Estimated by a model fitted to DFT

{"formula": "monoclinic HfO2", "case": "+2 state of interstitial Fe", "xc": "ML-r2SCAN", "hopping barrier for long-range diffusion [eV]": 3.45}
{"formula": "4H-SiC", "sg": "P63mc", "case": "interstitial nitrogen beside a Zr_C substitution", "xc": "ML-predicted HSE06", "pair binding energy (Zr_C(+1) + N_i(+1) → Zr_C–N_i(+2)) [eV]": 1.34}